Estimates, from a fitted model

# ML-estimated formation energy [eV/at.]; ML-estimated volume per atom [Å³]
Ti2ThS6, -1.68, 21
ThAg, -0.16, 25
ThCu, -0.19, 23
Th3Si4, -0.71, 22
FeTaTh2Te2O6, -2.75, 17.3
CoPuO3, -2.61, 11.6
Pu2Tb2O7, -3.72, 13.9
PaF4, -4.04, 14.2
UFO2 (Cmcm), -3.62, 14.9